Approximate values from a learned model for known or invented materials.

crystal	space group	functional	result
TlYS<sub>2</sub>O<sub>8</sub>	C2/m, monoclinic	ML-r²SCAN	valence-band hole effective mass 5 m_0
Co<sub>3</sub>InV<sub>3</sub>Ca<sub>6</sub>O<sub>15</sub>	Imm2, orthorhombic	ML-r²SCAN+U	valence-band hole effective mass 4 m_0
GaCuCOCl<sub>4</sub>	P-1, triclinic	ML-r²SCAN	valence-band hole effective mass 25 m_0
PaCrBa<sub>2</sub>S<sub>6</sub>	C2/m, monoclinic	ML-r²SCAN	valence-band hole effective mass 1.5 m_0
Tb28NiAg3I48	Fmm2	ML-r²SCAN+rVV10	valence-band hole effective mass 3 m_0
Si<sub>15</sub>H<sub>10</sub>N<sub>2</sub>S	P-1, triclinic	ML-r²SCAN+rVV10	valence-band hole effective mass 1.4 m_0
Sr4NI5	C2/m	an ML model of a calculation of effective masses (r²SCAN on HSE06's structure, without spin-orbit coupling)	direction-averaged hole mass 4 m_0
ScMnBi<sub>2</sub>O<sub>6</sub>	P2<sub>1</sub>/c, monoclinic	ML-r²SCAN	valence-band hole effective mass 2.7 m_0
BaAg2SiSeS3	P1	ML-r²SCAN+rVV10	valence-band hole effective mass 0.5 m_0
YYbNa<sub>2</sub>Ge<sub>2</sub>O<sub>8</sub>	P-1, triclinic	ML-r²SCAN	valence-band hole effective mass 14 m_0
RuMnRa<sub>2</sub>O<sub>6</sub>	C2/m, monoclinic	ML-r²SCAN+U	valence-band hole effective mass 4 m_0
YTeO<sub>3</sub>F	P2<sub>1</sub>/m, monoclinic	ML-r²SCAN	valence-band hole effective mass 2.2 m_0
Hf<sub>3</sub>Y<sub>4</sub>O<sub>12</sub>	P-1, triclinic	ML-r²SCAN	valence-band hole effective mass 6 m_0
In<sub>3</sub>Cu<sub>3</sub>Te<sub>3</sub>Au<sub>2</sub>S<sub>4</sub>	I2<sub>1</sub>2<sub>1</sub>2<sub>1</sub>, orthorhombic	ML-r²SCAN+rVV10	valence-band hole effective mass 0.8 m_0
PuCaRbCl<sub>6</sub>	P-31c, trigonal	ML-r²SCAN+U	valence-band hole effective mass 48 m_0
K<sub>4</sub>SbO<sub>6</sub>	R-3c, rhombohedral	ML-r²SCAN	valence-band hole effective mass 13 m_0